According to ML-r²SCAN+rVV10, BaCa5Te6(111) surface (C2/m, No. 12) (from the bulk band edges) has an ionization potential (IP) of 4.68 eV.
At the ML-DFT-r2SCAN level, ScNbO4(011) surface (P2/c, No. 13) (from the bulk band edges) shows an ionization potential (IP) of 6.39 eV.
At the ML-DFT-r2SCAN level, CuTaWO7(1-11) surface (P1, No. 1) (from the bulk band edges) shows an ionization potential (IP) of 7.60 eV.
At the ML-DFT-HSE06 level, the (100) surface of Na2SnP2S6 (P21/c) (from the bulk band edges) shows an ionization potential (IP) of 5.93 eV.
At the ML-r²SCAN+rVV10 level, the (211) surface of BaO (Pm-3m) (from the bulk band edges) shows an ionization potential (IP) of 3.09 eV.
At the ML-DFT-HSE06 level, the (100) surface of Mn7ZnI15Cl (P21/c) (from the bulk band edges) shows an ionization potential (IP) of 6.63 eV.
According to ML-DFT-r2SCAN, Sr(BH4)2(001) surface (Fddd, No. 70) (from the bulk band edges) has an ionization potential (IP) of 7.76 eV.
According to ML-DFT-HSE06, the (010) surface of CaLa2O4 (Pnma) (from the bulk band edges) has an ionization potential (IP) of 5.07 eV.
According to ML-DFT-HSE06, Sr3P2F(110) surface (C2/c, No. 15) (from the bulk band edges) has an ionization potential (IP) of 3.15 eV.
At the ML-DFT-r2SCAN level, CuZn4O5(010) surface (C2/m, No. 12) (from the bulk band edges) shows an ionization potential (IP) of 5.04 eV.
At the ML-DFT-HSE06 level, Na3GaB4O9(101) surface (P21/m, No. 11) (from the bulk band edges) shows an ionization potential (IP) of 7.44 eV.
At the ML-DFT-r2SCAN level, Sm3O4F(10-17) surface (R-3m, No. 166) (from the bulk band edges) (remark: 4f levels left out) shows an ionization potential (IP) of 5.92 eV.